Machine-learning estimates, not calculations

ML-r2SCAN+rVV10 gives R-3c Al2O3(0001) on R-3m UO2F2(0001) an ideal work of separation of 0.54 J m⁻².

ML-r2SCAN+rVV10 gives the LaSe(100)/TiRe(110) interface an ideal work of separation of 2.33 J m⁻².

ML-r2SCAN+rVV10 gives the Cr(100)/K(100) interface an ideal work of separation of 0.63 J m⁻².

ML-r2SCAN+rVV10 predicts that the Pt(100)/CaIn2P2(0001) interface (remark: this method failed a lab check: work of separation) has an ideal work of separation of 3.27 J m⁻².